Surrogate-model predictions

- wurtzite AlN, nearest-neighbor pair of a Sn_Al substitution and In at an Al site: estimated HSE06 (remark: shallow levels aren't counted) +1/-1 ionization level above the VBM 4.44 eV